# Surrogate-model predictions for real and hypothetical materials

CuPd2La3 (P21/m, #11) was studied in ML-HSE06 hybrid DFT, where its estimated band-gap energy equals 0.00 eV.
TmCu2O10Se2 (C2/m, #12) was studied in ML-HSE06 hybrid DFT (remark: 4f levels left out), where its estimated band-gap energy equals 2.28 eV.
Within ML-HSE06 hybrid DFT, Ni8FeTlK2Se2O24 (P-1, #2) is found to have an estimated band-gap energy of 1.71 eV.
RuMgSeO6 (P42nm, #102) was studied in ML-HSE06 hybrid DFT, where its estimated band-gap energy equals 1.86 eV.
Within ML-HSE06 hybrid DFT, BiMnO(VO4) (P-1) is found to have an estimated band-gap energy of 2.91 eV.
Within ML-HSE06 hybrid DFT, Ac3CsSb2Te2 (R-3m, #166) is found to have an estimated band-gap energy of 0.98 eV.
Within ML-HSE06 hybrid DFT, CdSbSe2I (P1) is found to have an estimated band-gap energy of 2.05 eV.
TiGaBiS5 (P21/c, #14) was studied in ML-HSE06 hybrid DFT, where its estimated band-gap energy equals 1.41 eV.